Output of a DFT surrogate for possibly hypothetical materials (not calculations).

Compound & Symmetry & Case & Method & Remark & Midgap formation energy [eV] \\
\hline
Fe3KO12Rb4Re & C2/m, no. 12 & Cr on the Rb site, defect formation energy minimized over growth conditions & ML-r2SCAN+rVV10 with HSE06 band edges & further charges may be stable & 2.59 \\